ML-r2SCAN+U predicts that Cs3Rb2Co4Rh3F18 (space group P-1) has a conduction-band effective mass of 12 m₀.